Crystal  Theory  Remark  Result
amorphous As64Te36  ML-r2SCAN+D3  a learned potential made the glass  estimated Eg (without band tails) 1.08 eV
amorphous S-Si-Ge (26 at.% Si and 7 at.% Ge, balance S)  ML-HSE06  a learned potential made the glass  estimated Eg (without band tails) 3.51 eV
amorphous S-Se-Ga-Si (35 at.% Se, 6 at.% Ga and 6 at.% Si, balance S)  ML-HSE06  a learned potential made the glass  estimated Eg (without band tails) 2.44 eV
amorphous Sb24Ge16S60  ML-HSE06  a learned potential made the glass  estimated Eg (without band tails) 2.59 eV
amorphous silicon yttrium tantalum oxide (Si0.53Y0.37Ta0.1O1.865)  ML-r2SCAN  a learned potential made the glass  estimated energy gap including band tails 4.29 eV
amorphous As24Ge29Se47  ML-r2SCAN+D3  a learned potential made the glass  estimated Eg (without band tails) 1.48 eV
amorphous aluminum silicon magnesium oxide (Al0.73Si0.14Mg0.13O1.505)  ML-HSE06  a learned potential made the glass  estimated energy gap including band tails 5.20 eV
amorphous S-Ge-Ga-Te (39 at.% Ge, 9 at.% Ga and 8 at.% Te, balance S)  ML-HSE06  a learned potential made the glass  estimated Eg (without band tails) 2.02 eV
amorphous Al-Si-O (cation ratio Al:Si = 86:14)  ML-HSE06  a learned potential made the glass  estimated energy gap including band tails 5.34 eV
amorphous SiAlON (27.1 at.% Si, 12.2 at.% Al, 37 at.% O and 23.7 at.% N)  ML-HSE06  a learned potential made the glass  estimated energy gap including band tails 4.57 eV
amorphous S-Ga-I (25 at.% Ga and 21 at.% I, balance S)  ML-HSE06  a learned potential made the glass  estimated Eg (without band tails) 1.93 eV
amorphous Te-Ge-Ga-Sb (23 at.% Ge, 16 at.% Ga and 9 at.% Sb, balance Te)  ML-r2SCAN+D3  a learned potential made the glass  estimated Eg (without band tails) 1.08 eV
amorphous silicon aluminum strontium oxide (Si0.66Al0.21Sr0.13O1.765)  ML-HSE06  a learned potential made the glass  estimated energy gap including band tails 5.63 eV
amorphous Ge-Ti-O (cation ratio Ge:Ti = 75:25)  ML-HSE06  a learned potential made the glass  estimated energy gap including band tails 4.68 eV
amorphous Mg56La19As17Al8 oxide  ML-r2SCAN  a learned potential made the glass  estimated energy gap including band tails 3.70 eV
amorphous tantalum silicon scandium oxide (Ta0.53Si0.4Sc0.07O2.23)  ML-r2SCAN  a learned potential made the glass  estimated energy gap including band tails 3.86 eV
amorphous Ge40Ga10S50  ML-r2SCAN+D3  a learned potential made the glass  estimated Eg (without band tails) 1.69 eV
amorphous SiMgTiON (22.1 at.% Si, 14.3 at.% Mg, 4.5 at.% Ti, 42.6 at.% O and 16.6 at.% N)  ML-r2SCAN  a learned potential made the glass  estimated energy gap including band tails 2.31 eV
amorphous tantalum aluminum silicon oxide (Ta0.42Al0.3Si0.28O2.06)  ML-r2SCAN  a learned potential made the glass  estimated energy gap including band tails 3.74 eV
amorphous ScGaSiON (14.4 at.% Sc, 13.2 at.% Ga, 12.4 at.% Si, 47.4 at.% O and 12.6 at.% N)  ML-HSE06  a learned potential made the glass  estimated energy gap including band tails 4.17 eV
amorphous Ge19As6Se75  ML-r2SCAN+D3  a learned potential made the glass  estimated Eg (without band tails) 1.77 eV
amorphous SiLaON (33.4 at.% Si, 2.5 at.% La, 51.3 at.% O and 12.8 at.% N)  ML-r2SCAN  a learned potential made the glass  estimated energy gap including band tails 3.55 eV
amorphous Si-Ga (43 at.% Ga, balance Si)  ML-r2SCAN+D3  a learned potential made the glass  estimated Eg (without band tails) 1.80 eV
amorphous Se-Ge-Sb (36 at.% Ge and 16 at.% Sb, balance Se)  ML-HSE06  a learned potential made the glass  estimated Eg (without band tails) 1.65 eV
amorphous Se-Si-Sb (11 at.% Si and 5 at.% Sb, balance Se)  ML-HSE06  a learned potential made the glass  estimated Eg (without band tails) 2.21 eV
amorphous MgSiTiON (23 at.% Mg, 17.1 at.% Si, 2.6 at.% Ti, 47.6 at.% O and 9.8 at.% N)  ML-r2SCAN  a learned potential made the glass  estimated energy gap including band tails 2.95 eV
amorphous silicon magnesium yttrium oxide (Si0.4Mg0.33Y0.27O1.535)  ML-HSE06  a learned potential made the glass  estimated energy gap including band tails 5.50 eV
amorphous Al40Pd32Y28 oxynitride with 20% N  ML-HSE06  a learned potential made the glass  estimated energy gap including band tails 3.35 eV
amorphous Si43Ti37La20 oxide  ML-r2SCAN  a learned potential made the glass  estimated energy gap including band tails 3.27 eV
amorphous S-Ta (18 at.% Ta, balance S)  ML-r2SCAN+D3  a learned potential made the glass  estimated Eg (without band tails) 1.76 eV
amorphous Se-Te-Sb-Si (31 at.% Te, 24 at.% Sb and 13 at.% Si, balance Se)  ML-HSE06  a learned potential made the glass  estimated Eg (without band tails) 1.82 eV
amorphous Si59Al38Ti3 oxynitride with 9% N  ML-HSE06  a learned potential made the glass  estimated energy gap including band tails 4.17 eV